Machine-learning estimates, not calculations

o-HfO2 (Pca21), Mo substituting for Hf paired with a Ta atom occupying a Hf site by ML-estimated HSE06 => binding energy (attraction positive) for Mo_Hf(-1) + Ta_Hf(-1) → Mo_Hf–Ta_Hf(-2) 0.38 eV
h-BN (P63/mmc), Ag_B-Sn_B complex by ML-estimated HSE06 => binding energy of the complex formed via Ag_B(-1) + Sn_B(+1) → Ag_B–Sn_B(0) 1.44 eV
bulk 2H-MoS2, substitutional silver on the molybdenum sublattice next to substitutional titanium on the molybdenum sublattice by ML-predicted HSE06 => binding energy (positive if they attract) (between neutral defects) 0.5 eV
α-Al2O3, complex of a Cu_i interstitial and an extra, interstitial potassium atom by surrogate HSE06 (remark: shallow levels aren't counted) => E(+4/+3) − E_VBM 0.49 eV
GaSb, W in interstitial configuration, q = +1, zinc-blende by surrogate r2SCAN => migration barrier 0.85 eV
wurtzite AlN (P63mc), Be substituting for Al next to Ag at a site normally held by Al by ML-HSE06 (remark: shallow levels aren't counted) => +1/0 thermodynamic level below the CBM 5.26 eV
hexagonal La2O3, S-on-O substitution paired with substitutional Zr on the La site at nearest-neighbour distance by estimated HSE06 => binding energy of the pair in charge state -1 0.79 eV
fluorite CaF2, Sn_Ca + V_Ca complex in charge state -2 by surrogate r2SCAN => hopping barrier for long-range diffusion 2.01 eV
ceria (CeO2) (Fm-3m), complex of Be at a Ce site and Mn substituting for Ce by ML-estimated HSE06 => binding energy (positive if they attract) (Be_Ce(0) + Mn_Ce(+1) → Be_Ce–Mn_Ce(+1)) 0.87 eV
wurtzite BeO, nearest-neighbour configuration of the B-on-Be substitution and one Ga atom in place of a host Be atom by ML-HSE06 (remark: shallow levels aren't counted) => thermodynamic charge transition level (-3/-4) from the valence band 8.92 eV
diamond cubic Si (Fd-3m), nearest-neighbour pair of S occupying one Si site and Na at an interstitial site by ML-predicted HSE06 => binding energy (positive if they attract) (S_Si(0) + Na_i(+1) → S_Si–Na_i(+1)) 0.68 eV
zinc-blende GaAs, Hf_i carrying total charge +4 by estimated r2SCAN => migration barrier 2.22 eV
zinc-blende ZnSe, Nb on the Zn sublattice as a nearest neighbour of a single La atom replacing Zn by estimated HSE06 => Fermi-level-dependent binding energy at mid-gap -0.17 eV
rutile TiO2, nearest-neighbor pair of a lanthanum atom occupying a titanium site and substitutional boron on the titanium sublattice by ML-predicted HSE06 (remark: shallow levels aren't counted) => 0/-2 level, VBM-referenced 0.9 eV
β-Si3N4, Si_N substitution paired with a Cr interstitial by ML-predicted HSE06 => binding energy (positive if they attract) (between neutral defects) 2.88 eV
ZnTe, C substituting Te and migrating via a Te vacancy carrying total charge -2, zinc-blende by ML-estimated r2SCAN => migration barrier 2.17 eV
crystalline InGaZnO4, with Ga and Zn ordered in rows, substitutional Fe on the Ga sublattice paired with a Sn_Ga substitution by surrogate HSE06 (remark: shallow levels aren't counted) => +2/+1 level, VBM-referenced 0.03 eV
cubic BAs (F-43m), In on B's site next to Sn on B's site by ML-predicted HSE06 => reaction energy gain for In_B(0) + Sn_B(+1) → In_B–Sn_B(+1) -0.36 eV
ZnS, Mo_Zn + V_Zn complex [0], zinc-blende by surrogate r2SCAN => migration barrier 1.75 eV
diamond-cubic Ge, Br on the Ge site next to P on the Ge site by surrogate HSE06 => binding energy (positive if they attract) (Br_Ge(+1) + P_Ge(+1) → Br_Ge–P_Ge(+2)) 0.55 eV
wurtzite GaN, nearest-neighbour configuration of an extra Be atom between lattice sites and interstitial Ni by estimated HSE06 => binding energy evaluated at the conduction band's bottom 0.67 eV
4H-SiC (P63mc), Al at a C site next to interstitial H by ML-estimated HSE06 => fixed-charge binding energy (q = +2) 0.66 eV
bixbyite Y2O3, hydrogen interstitial paired with interstitial potassium by ML-predicted HSE06 => binding energy for E_F pinned at mid-gap -0.17 eV
TaN (P-6m2), vacancy-mediated arsenic diffusion, WC-type, on Ta's site, paired with a vacancy of Ta by estimated r2SCAN => migration barrier 3.21 eV